{"compound": "ZrTa2Al2C2", "space_group": "R-3m", "method": "ML-r2SCAN meta-GGA", "phonon-limited resistivity at 300 K [μΩ cm]": 22.4}
{"compound": "Ti4SnC2P", "space_group": "P-6m2", "method": "ML-r2SCAN meta-GGA", "phonon-limited resistivity at 300 K [μΩ cm]": 19.3}
{"compound": "SmCo2Ge2", "space_group": "I4/mmm", "method": "ML-DFT (PBEsol)", "phonon-limited resistivity at 300 K [μΩ cm]": 18.5}
{"compound": "Pt3Bi2S2", "space_group": "I2_13", "method": "ML-r2SCAN meta-GGA", "phonon-limited resistivity at 300 K [μΩ cm]": 46.4}
{"compound": "Ca6Mg2In", "space_group": "P-3m1", "method": "ML-r2SCAN meta-GGA", "phonon-limited resistivity at 300 K [μΩ cm]": 28.3}
{"compound": "Cu2HfIn", "space_group": "Fm-3m", "method": "ML-r2SCAN meta-GGA", "phonon-limited resistivity at 300 K [μΩ cm]": 12.0}
{"compound": "Ba2Cu3Ga5", "space_group": "Ibam", "method": "ML-r2SCAN meta-GGA", "phonon-limited resistivity at 300 K [μΩ cm]": 46.3}
{"compound": "YZnSn", "space_group": "P6_3/mmc", "method": "ML-r2SCAN meta-GGA", "phonon-limited resistivity at 300 K [μΩ cm]": 29.3}
{"compound": "W3Al", "space_group": "Pnma", "method": "ML-DFT (PBEsol)", "phonon-limited resistivity at 300 K [μΩ cm]": 29.0}
{"compound": "BaIrIn2", "space_group": "Cmcm", "method": "ML-PBEsol + SOC", "phonon-limited resistivity at 300 K [μΩ cm]": 38.4}
{"compound": "Sr2ZnGa3Ge4", "space_group": "P-4m2", "method": "ML-r2SCAN meta-GGA", "phonon-limited resistivity at 300 K [μΩ cm]": 22.7}
{"compound": "ZrBTe", "space_group": "P4/mmm", "method": "ML-r2SCAN meta-GGA", "phonon-limited resistivity at 300 K [μΩ cm]": 19.8}
{"compound": "ScZr5As6", "space_group": "C2/m", "method": "ML-r2SCAN meta-GGA", "phonon-limited resistivity at 300 K [μΩ cm]": 28.8}
{"compound": "Ba2SrFeN3", "space_group": "P4/nmm", "method": "ML-DFT (PBEsol)", "phonon-limited resistivity at 300 K [μΩ cm]": 122}
{"compound": "TaRbC", "space_group": "P4/nmm", "method": "ML-r2SCAN meta-GGA", "phonon-limited resistivity at 300 K [μΩ cm]": 23.8}
{"compound": "CuNiMnS4", "space_group": "Imma", "method": "ML-r2SCAN meta-GGA", "phonon-limited resistivity at 300 K [μΩ cm]": 69}